Machine-learning estimates, not calculations

At the ML-predicted r2SCAN+rVV10 level, P6/mmm LaGa2(0001) on R-3 La4Ti3O12(0001) (remark: this method failed a lab check: work of separation) shows a separation work of 1.33 J/m². According to ML-predicted r2SCAN+rVV10, orthorhombic platinum digermanide (110) on a cubic barium fluoride (110) substrate (remark: this method failed a lab check: work of separation) has a separation work of 0.42 J/m². According to ML-predicted r2SCAN+rVV10, cubic lead(100) on a triclinic CaGe2O5(100) substrate (remark: this method failed a lab check: work of separation) has a separation work of 0.47 J/m². At the ML-predicted r2SCAN+rVV10 level, cubic lithium fluoride (100) on a cubic ScNiSb(100) substrate shows a separation work of 0.48 J/m². According to ML-predicted r2SCAN+rVV10, Pm-3m NbRh3(110) on P-6m2 GaSe(0001) (remark: this method failed a lab check: work of separation) has a separation work of 1.36 J/m². According to ML-predicted r2SCAN+rVV10, Im-3m Li(110) on Pnma Rb2ZnCl4(001) (remark: this method failed a lab check: work of separation) has a separation work of 0.32 J/m². According to ML-predicted r2SCAN+rVV10, rhombohedral magnesium cyanamide (01-12) on an orthorhombic Ba2ZnAs2(110) substrate has a separation work of 0.38 J/m². At the ML-predicted r2SCAN+rVV10 level, tetragonal diplatinum silicide (101) on a tetragonal tin dioxide (110) substrate (remark: this method failed a lab check: work of separation) shows a separation work of 1.48 J/m². According to ML-predicted r2SCAN+rVV10, cubic molybdenum(110) on a cubic cuprous oxide (110) substrate (remark: this method failed a lab check: work of separation) has a separation work of 2.78 J/m². According to ML-predicted r2SCAN+rVV10, Cmcm NiB(111) on Cmmm Nb5B6(010) has a separation work of 4.52 J/m². According to ML-predicted r2SCAN+rVV10, Fm-3m NaH(100) on Cmcm InPO4(001) has a separation work of 1.71 J/m². According to ML-predicted r2SCAN+rVV10, rhenium(0001) bonded to C49-type hafnium disilicide (111) (remark: this method has passed no lab check, and failed one on pairs that react) has an ideal work of separation (W_sep) of 4.23 J/m². At the ML-predicted r2SCAN+rVV10 level, orthorhombic Nb3B4(001) on a rhombohedral potassium bromate (11-20) substrate (remark: this method failed a lab check: work of separation) shows a separation work of 5.56 J/m². At the ML-predicted r2SCAN+rVV10 level, hexagonal Ti2InN(0001) on an orthorhombic potassium peroxide (111) substrate (remark: this method failed a lab check: work of separation) shows a separation work of 0.47 J/m². At the ML-predicted r2SCAN+rVV10 level, tetragonal niobium phosphide (001) on a tetragonal TaMoN(001) substrate shows a separation work of 2.74 J/m². According to ML-predicted r2SCAN+rVV10, silver(001) bonded to gallium oxide (0001) (corundum type) (remark: this method failed a lab check: a work of adhesion's change between two substrates) has an ideal work of separation (W_sep) of 1.06 J/m².